Machine-learning estimates, not calculations

Within ML-r2SCAN+rVV10, an orthorhombic InGaN2(010) [wurtzite (10-10)]/orthorhombic Si2N2O(010) stack is found to have a work of separation of 1.78 J m⁻². Within ML-r2SCAN+rVV10, a tetragonal TaTe4(100)/cubic K2PtCl6(100) stack (remark: this method failed a lab check: work of separation) is found to have a work of separation of 0.19 J m⁻².